Values estimated by a neural network for real and hypothetical materials (not simulated directly):

crystal; space group; system; theory; remark; result
germanium-antimony-selenium glass (35 at.% Ge, 5 at.% Sb and 60 at.% Se); -; -; ML-r2SCAN+rVV10; a learned potential made the glass; energy of formation -0.18 eV/atom
LiBa4U3O12; Im-3m; (110) surface, from the bulk band edges; ML-HSE06; -; ionization potential 5.33 eV